{"formula": "Rh3Sc", "sg": "Pm-3m, cubic", "case": "(110) surface plane", "xc": "ML-r2SCAN+rVV10", "electron work function [eV]": 4.27}
{"formula": "Sr3CaPd8", "sg": "I4mm", "case": "(101) surface", "xc": "ML-DFT (PBEsol)", "electron work function [eV]": 2.80}
{"formula": "TlLa", "sg": "Pm-3m, cubic", "case": "(111) surface plane", "xc": "ML-r2SCAN meta-GGA", "electron work function [eV]": 3.31}
{"formula": "Pt2Ca3B4", "sg": "C2/m, monoclinic", "case": "(010) surface plane", "xc": "ML-r2SCAN meta-GGA", "electron work function [eV]": 3.30}
{"formula": "Al2Co4MnSc", "sg": "P4/mmm, tetragonal", "case": "(112) surface plane", "xc": "ML-DFT (PBEsol)", "electron work function [eV]": 4.45}
{"formula": "Cu3Zr", "sg": "Pmmn, orthorhombic", "case": "(101) surface plane", "xc": "ML-r2SCAN+rVV10", "electron work function [eV]": 4.49}
{"formula": "Ta2Ti2NiN5", "sg": "P-43m", "case": "(221) surface", "xc": "ML-r2SCAN meta-GGA", "electron work function [eV]": 3.75}
{"formula": "Tc2TiSb", "sg": "Fm-3m, cubic", "case": "(111) surface plane", "xc": "ML-DFT (PBEsol)", "electron work function [eV]": 4.10}
{"formula": "Sn2Ag6Ba", "sg": "P4/mmm, tetragonal", "case": "(103) surface plane", "xc": "ML-r2SCAN+rVV10", "electron work function [eV]": 3.90}
{"formula": "Sr2CuGe7Pd7Rh", "sg": "I4/m, tetragonal", "case": "(110) surface plane", "xc": "ML-r2SCAN meta-GGA", "electron work function [eV]": 3.25}
{"formula": "Al2Zr", "sg": "P6222, hexagonal", "case": "(11-21) surface plane", "xc": "ML-r2SCAN meta-GGA", "electron work function [eV]": 4.14}
{"formula": "Zn2SnTe2", "sg": "I4/mmm, tetragonal", "case": "(105) surface plane", "xc": "ML-r2SCAN+rVV10", "electron work function [eV]": 4.39}
{"formula": "InAgRh2", "sg": "Fm-3m, cubic", "case": "(111) surface plane", "xc": "ML-r2SCAN meta-GGA", "electron work function [eV]": 4.47}
{"formula": "Cu9SrSi4", "sg": "I4/mcm, tetragonal", "case": "(112) surface plane", "xc": "ML-DFT (PBEsol)", "electron work function [eV]": 3.88}
{"formula": "Ti3O", "sg": "P6322, hexagonal", "case": "(0001) surface plane", "xc": "ML-r2SCAN meta-GGA", "electron work function [eV]": 4.35}
{"formula": "Zr5Ti15Al9VGe3", "sg": "Cm", "case": "(011) surface", "xc": "ML-r2SCAN meta-GGA", "electron work function [eV]": 3.87}
{"formula": "YMgZn11", "sg": "C2/m", "case": "(100) surface", "xc": "ML-r2SCAN meta-GGA", "electron work function [eV]": 4.21}
{"formula": "Yb2MnFeO6", "sg": "P21/c", "case": "(101) surface", "xc": "ML-r2SCAN meta-GGA", "electron work function [eV]": 4.39}
{"formula": "Ba6Sn2Sb3Pd6", "sg": "I-42m, tetragonal", "case": "(101) surface plane", "xc": "ML-r2SCAN+rVV10", "electron work function [eV]": 2.67}
{"formula": "Ti6Si5", "sg": "Ibam, orthorhombic", "case": "(110) surface plane", "xc": "ML-r2SCAN meta-GGA", "electron work function [eV]": 4.66}
{"formula": "Th6Ni4CdN11", "sg": "Immm, orthorhombic", "case": "(011) surface plane", "xc": "ML-r2SCAN+rVV10", "electron work function [eV]": 3.83}
{"formula": "RuVBa2O6", "sg": "Fm-3m, cubic", "case": "(111) surface plane", "xc": "ML-r2SCAN meta-GGA", "electron work function [eV]": 2.98}
{"formula": "Nb3Au2", "sg": "Fdd2, orthorhombic", "case": "(100) surface plane", "xc": "ML-r2SCAN+rVV10", "electron work function [eV]": 4.48}
{"formula": "RhAl2N3", "sg": "Immm, orthorhombic", "case": "(101) surface plane", "xc": "ML-r2SCAN meta-GGA", "electron work function [eV]": 4.66}
{"formula": "Au5AlGe", "sg": "P4/mmm", "case": "(102) surface", "xc": "ML-r2SCAN meta-GGA", "electron work function [eV]": 4.80}
{"formula": "Ba2GaAsN", "sg": "P21/m", "case": "(012) surface", "xc": "ML-r2SCAN+rVV10", "electron work function [eV]": 2.49}
{"formula": "Er2Rh2La", "sg": "Fddd, orthorhombic", "case": "(010) surface plane", "xc": "ML-r2SCAN meta-GGA", "electron work function [eV]": 3.00}
{"formula": "MoMgC2", "sg": "R-3m, rhombohedral", "case": "(0001) surface plane", "xc": "ML-r2SCAN meta-GGA", "electron work function [eV]": 3.12}
{"formula": "Hf3InN", "sg": "Cmcm", "case": "(011) surface", "xc": "ML-r2SCAN meta-GGA", "electron work function [eV]": 3.81}
{"formula": "PtPd3Mn4", "sg": "I4/mmm, tetragonal", "case": "(001) surface plane", "xc": "ML-r2SCAN meta-GGA", "electron work function [eV]": 4.16}
{"formula": "BaLaTi4", "sg": "Immm", "case": "(105) surface", "xc": "ML-r2SCAN meta-GGA", "electron work function [eV]": 2.74}
{"formula": "Mo2Y", "sg": "Fd-3m, cubic", "case": "(210) surface plane", "xc": "ML-r2SCAN meta-GGA", "electron work function [eV]": 3.45}